| Compound | Method | Conduction offset (film less substrate) [eV] |
|---|---|---|
| P6₃mc CdSe (112̄0)/C222₁ BaNb₂O₆ (021) | ML-r2SCAN+rVV10 with HSE06 band edges | -0.72 |
| Fm3̄m LiF (100)/P6₃mc ZnO (0001)B, fit 2 | ML-r2SCAN+rVV10 with HSE06 band edges | 5.83 |